{"compound": "monoclinic Mn3Pa3Al", "space_group": "Pm", "method": "ML-DFT (r2SCAN)", "remark": "probably metallic, and in good metals electrons carry most of the heat", "glass limit of κ_lat [W/mK]": 0.58}
{"compound": "tetragonal BaMg4Ge2Si", "space_group": "P4/mmm", "method": "ML-DFT (r2SCAN)", "remark": "probably metallic, and in good metals electrons carry most of the heat", "glass limit of κ_lat [W/mK]": 0.9}
{"compound": "MnTeH10C10ClO", "space_group": "P-1", "method": "ML-r²SCAN+rVV10", "glass limit of κ_lat [W/mK]": 0.73}
{"compound": "orthorhombic MgCo2Ga3", "space_group": "Cmcm", "method": "ML-DFT (r2SCAN)", "remark": "probably metallic, and in good metals electrons carry most of the heat", "glass limit of κ_lat [W/mK]": 1.0}
{"compound": "triclinic Ti7W6O30", "space_group": "P1", "method": "ML-r²SCAN+U", "glass limit of κ_lat [W/mK]": 1.2}
{"compound": "rhombohedral Na2CrNO6", "space_group": "R3", "method": "ML-r²SCAN+U", "glass limit of κ_lat [W/mK]": 1.1}
{"compound": "trigonal YPtZnAs2", "space_group": "P3m1", "method": "ML-DFT (r2SCAN)", "remark": "probably metallic, and in good metals electrons carry most of the heat", "glass limit of κ_lat [W/mK]": 0.58}
{"compound": "monoclinic Ta6Zn2CdS18", "space_group": "C2/m", "method": "ML-r²SCAN+rVV10", "glass limit of κ_lat [W/mK]": 0.51}
{"compound": "tetragonal Zr3PdMg2", "space_group": "P4/mmm", "method": "ML-DFT (r2SCAN)", "remark": "probably metallic, and in good metals electrons carry most of the heat", "glass limit of κ_lat [W/mK]": 0.71}
{"compound": "orthorhombic La2Rh2CuGe3", "space_group": "Amm2", "method": "ML-DFT (r2SCAN)", "remark": "probably metallic, and in good metals electrons carry most of the heat", "glass limit of κ_lat [W/mK]": 0.80}
{"compound": "rhombohedral Sc4SiCu2In", "space_group": "R-3m", "method": "ML-DFT (r2SCAN)", "remark": "probably metallic, and in good metals electrons carry most of the heat", "glass limit of κ_lat [W/mK]": 0.9}
{"compound": "hexagonal Ga5Ag14Pd5", "space_group": "P-6m2", "method": "ML-DFT (r2SCAN)", "remark": "probably metallic, and in good metals electrons carry most of the heat", "glass limit of κ_lat [W/mK]": 0.65}